Cl1 F3 O4 Sr6 (C2/m)
functional: ML-r2SCAN+SOC
valence-band spin-splitting energy: 0.00 meV

H6 Mg1 Na4 (Cmcm)
functional: ML-r2SCAN+SOC
valence-band spin-splitting energy: 0.00 meV

Cs2 F6 Rb3 Tl1 (C2/m)
functional: ML-r2SCAN+SOC
valence-band spin-splitting energy: 0.00 meV

Tl2KIrCl6 (Fm-3m)
functional: ML-r2SCAN+SOC
valence-band spin-splitting energy: 0.00 meV

ZrTi3O8 (C2/c)
functional: ML-r2SCAN+SOC
valence-band spin-splitting energy: 0.00 meV

O16 Ti1 Zr7 (P1)
functional: ML-r2SCAN+SOC
valence-band spin-splitting energy: 0.11 meV

C2 Ca3 Er4 Ge6 N8 (P1)
functional: ML-r2SCAN+SOC
valence-band spin-splitting energy: 0.52 meV

BSF (R3m)
functional: ML-r2SCAN+SOC
valence-band spin-splitting energy: 0.00 meV

C₁₅H₁₇WO₂V (P1̄)
functional: ML-r2SCAN+SOC
valence-band spin-splitting energy: 0.00 meV

AlTa(BiO4)2(SO4) (Cc)
functional: ML-r2SCAN+SOC
valence-band spin-splitting energy: 3.19 meV

Br4 Cs1 Rb3 (Cmmm)
functional: ML-r2SCAN+SOC
valence-band spin-splitting energy: 0.00 meV

InHgF5 (Immm)
functional: ML-r2SCAN+SOC
valence-band spin-splitting energy: 0.00 meV

F6 Ge1 Hg1 (P1̄)
functional: ML-r2SCAN+SOC
valence-band spin-splitting energy: 0.00 meV

TlGaMo2O8 (P-3m1)
functional: ML-r2SCAN+SOC
valence-band spin-splitting energy: 0.00 meV

Sr6La3PrO12 (R-3c)
functional: ML-r2SCAN+SOC
valence-band spin-splitting energy: 0.00 meV

As4 Cl4 F6 S14 (P1̄)
functional: ML-r2SCAN+SOC
valence-band spin-splitting energy: 0.00 meV

Ba1 Cl1 F5 (P2₁/m)
functional: ML-r2SCAN+SOC
valence-band spin-splitting energy: 0.00 meV

Al2 Ge1 O6 Sr1 (C2/c)
functional: ML-r2SCAN+SOC
valence-band spin-splitting energy: 0.00 meV

Cr3 I2 K8 O12 (I4̄)
functional: ML-r2SCAN+SOC
valence-band spin-splitting energy: 0.00 meV

H₁₄C₁₃SeINO₃ (P1)
functional: ML-r2SCAN+SOC
valence-band spin-splitting energy: 11.52 meV

Li2AgAs (Cmcm)
functional: ML-r2SCAN+SOC
valence-band spin-splitting energy: 0.00 meV

Ca4 Sb2 Se1 (I4̄2d)
functional: ML-r2SCAN+SOC
valence-band spin-splitting energy: 0.00 meV

Na2 Ni1 Ru2 Se6 (C2/m)
functional: ML-r2SCAN+SOC
valence-band spin-splitting energy: 0.00 meV

Br5 In1 Zn1 (Cc)
functional: ML-r2SCAN+SOC
valence-band spin-splitting energy: 2.08 meV

As3 Fr1 O12 Ti2 (R3̄c)
functional: ML-r2SCAN+SOC
valence-band spin-splitting energy: 0.00 meV

Ag3 Cl8 Na5 (R3̄m)
functional: ML-r2SCAN+SOC
valence-band spin-splitting energy: 0.00 meV

Ag2Mg(CO3)2 (C2/m)
functional: ML-r2SCAN+SOC
valence-band spin-splitting energy: 0.00 meV

La1 N4 Ta1 Ti1 (Pbca)
functional: ML-r2SCAN+SOC
valence-band spin-splitting energy: 0.00 meV

Ag3 Ga1 O5 Sn1 (Cmc2₁)
functional: ML-r2SCAN+SOC
valence-band spin-splitting energy: 14.15 meV

MgZn2S3 (P63mc)
functional: ML-r2SCAN+SOC
valence-band spin-splitting energy: 0.00 meV

As2 Ca4 S1 (P6̄2m)
functional: ML-r2SCAN+SOC
valence-band spin-splitting energy: 0.00 meV

Ge3H3O3Br3 (C2/c)
functional: ML-r2SCAN+SOC
valence-band spin-splitting energy: 0.00 meV